These notes report only estimates from a machine-learned model of what the named methods would give, not calculations or measurements. Some random noise has been added.

For a system consisting of the zirconium-molybdenum pair (Zr_i–Mo_i) in zinc-blende silicon carbide, the ML-HSE06 pair binding energy for neutral pair from neutral constituents (positive if bound) is 3.5 eV.
Question: For Si$_\text{Mo}$–Te$_\text{S}$ in 2H-MoS$_{2}$, what is the E$_{b}$ (isolated defects minus complex) for neutral defects in ML-HSE06? Answer: 0.3 eV.
For a system consisting of a nearest-neighbor Au_Ge–Cr_i pair in α-Ge, the ML-HSE06 binding energy Eb for neutral pair from neutral constituents (positive if bound) is 1.77 eV.
With exchange and correlation described by ML-HSE06, the binding energy for neutral pair from neutral constituents (positive if bound) for Ag on W's site next to La on W's site in 2H-WSe2 (P63/mmc) is 0.4 eV.
The ML-HSE06 value of the binding energy (positive if they attract) (between neutral defects) for the Cl-Mo pair (ClSi–MoSi) in Si-I is 1.89 eV.
Using ML-HSE06, we find that the trap binding energy (last interstitial only, all species neutral, positive if trapped) for one aluminum atom in an interstitial position bound to a complex of one vacancy and two Sb on adjoining lattice sites in diamond-cubic Ge is 4.2 eV.
ML-r2SCAN interfacial segregation energy for a single zinc atom replacing Si located at the Si(110)/YZn<sub>3</sub> (relaxed from COD 2106397) boundary (remark: an idealized interface): -1.50 eV.
